These calculated values have been blurred a little, so none is exact

gallium nitride, fluorine-for-nitrogen substitution complexed with a zinc-for-gallium substitution (F_N–Zn_Ga)
functional: approximate HSE
binding energy (E_F at the CBM, isolated defects minus complex): 0.12 eV

HfO2 (Pca21), Al on Hf's site next to Y on Hf's site
functional: approximate HSE
binding energy (neutral defects, isolated defects minus complex): 1.27 eV

4H-silicon carbide (P6_3mc), boron-for-carbon substitution complexed with fluorine in an interstitial position (B_C–F_i)
functional: approximate HSE
binding energy (B_C• + F_i• → (B_C-F_i)••, isolated defects minus complex): 2.39 eV

wurtzite AlN (P63mc), Ge on Al's site next to Zn on Al's site
functional: approximate HSE
binding energy (Ge_Al• + Zn_Al′ → (Ge_Al-Zn_Al)×, isolated defects minus complex): 0.32 eV

gallium arsenide, silicon-for-gallium substitution complexed with a tellurium-for-arsenic substitution (Si_Ga–Te_As)
functional: approximate HSE
binding energy (E_F at the VBM, isolated defects minus complex): -0.66 eV

HfZrO4 (Pc), vacancy of Hf next to a vacancy of O, an ordered alloy
functional: approximate HSE
remark: v_Hf can rearrange into a lower defect
binding energy (Vac_Hf′′′′ + Vac_O•• → (Vac_Hf-Vac_O)′′, isolated defects minus complex): 3.02 eV

silicon, gold on a lattice site complexed with carbon in an interstitial position (Au_Si–C_i)
functional: approximate HSE
remark: Au_Si–C_i can rearrange into a lower defect
binding energy (neutral defects, isolated defects minus complex): 1.47 eV

low quartz (silica), tin-for-silicon substitution complexed with sodium in an interstitial position (Sn_Si–Na_i)
functional: approximate HSE
remark: the host may rearrange around Sn_Si–Na_i(-1); the host may rearrange around Na_i(-1)
binding energy (E_F at the CBM, isolated defects minus complex): 2.4 eV